| Compound | Space group | Functional | Result |
|---|---|---|---|
| tetragonal BaPm2Bi2O | P4/mmm | ML-r2SCAN+rVV10 | mean acoustic wave velocity 2.2 km s⁻¹ |
| hexagonal BaAu4In6 | P-6m2 | ML-DFT-r2SCAN | root mean square (RMS) electron velocity on the Fermi surface 7.7 ×10⁵ m/s |